non-crystalline GaInGe (atomic ratio Ga:In:Ge = 36:20:44)
functional: ML-r2SCAN with HSE06's shift
remark: a learned potential made the glass; this method failed a lab check
estimated Tauc gap: 0.5 eV

Zn3ZrMg3Hf2O12 (No. 74)
functional: ML-r2SCAN+U
bulk modulus: 157 GPa